Estimates from a network trained on simulations for materials that may not exist (not simulated directly).

Task: estimate the ML-r2SCAN result for the (10-11) surface of Rh3Be (space group P63/mmc).
Answer: work function φ 4.81 eV

Q: What does ML-r²SCAN+rVV10 give for amorphous Al59Hf34Zr7 oxide (remark: a learned potential made the glass)?
A: The Young modulus is 154 GPa.

Q: What does ML-r²SCAN+rVV10 give for Zn(0001) on Hf-ended SrHfO3(101) (orthorhombic perovskite structure) (remark: this method failed a lab check)?
A: The interfacial work of separation is 0.86 J m-2.

Q: What does ML-r²SCAN+rVV10 give for the (111) surface plane of Os₂VGe (space group No. 225)?
A: The surface energy is 2.43 J m-2.

Task: estimate the ML-r2SCAN result for 92Al₂O₃–8La₂O₃ glass (mol%) (remark: a learned potential made the glass).
Answer: static dielectric constant ε_0 10.0

Q: What does ML-r2SCAN give for the (130) surface plane of NaIn₃S₅ (space group No. 55)?
A: The surface energy is 0.41 J m-2.

Task: estimate the ML-r2SCAN result for In10AgPRh12 (space group P-6m2).
Answer: shear modulus μ 58 GPa

Task: estimate the ML-r2SCAN result for the V₃Ir/a-ZrO₂ interface (remark: a learned potential made the glass; this method failed a lab check).
Answer: WF_eff 4.07 eV

Q: What does ML-r2SCAN give for the (112) surface plane of LaNi₄B (space group No. 62)?
A: The work function φ is 3.58 eV.

Task: estimate the ML-HSE06 result for the (111) surface plane of RbAuI₂Br (space group No. 10) (from the bulk band edges).
Answer: ionisation energy 6.12 eV

Task: estimate the ML-r²SCAN with HSE06's shift result for 56.3B₂O₃–31.9SiO₂–11.8Li₂O glass (mol%) (remark: a learned potential made the glass; this method failed a lab check).
Answer: predicted Tauc gap 7.69 eV

Task: estimate the ML-r2SCAN result for NaSi6As7 (space group R3) (temperature: 300).
Answer: isotope-pure κ_ph at T = 300 K, averaged over directions (BTE, r2SCAN) 2.45 W/mK

Q: What does ML-PBEsol give for Ca₃Ga₂O₆ (space group No. 12)?
A: The shear modulus μ is 41.5 GPa.

Task: estimate the ML-HSE06+SOC result for the In₀.₂₅Ga₀.₇₅As₀.₃₁₂₅Sb₀.₆₈₇₅/In₀.₅Al₀.₁₂₅Ga₀.₃₇₅As₀.₁₂₅Sb₀.₈₇₅ heterojunction, coherently strained to (001)-oriented GaP (remark: this method failed a lab check).
Answer: conduction band offset ΔE_c (positive if lower in In₀.₂₅Ga₀.₇₅As₀.₃₁₂₅Sb₀.₆₈₇₅) -0.12 eV

Q: What does ML-r2SCAN give for HfTi3N4 (space group I4/mmm)?
A: The plasma energy ħω_p is 7.27 eV.

Q: What does ML-HSE06+SOC give for In0.875Ga0.125As/In0.375Al0.625As0.8125Sb0.1875 on InAs0.875Sb0.125(001) (remark: this method failed a lab check)?
A: The valence band offset ΔE_v (positive if lower in In₀.₃₇₅Al₀.₆₂₅As₀.₈₁₂₅Sb₀.₁₈₇₅) is 0.00 eV.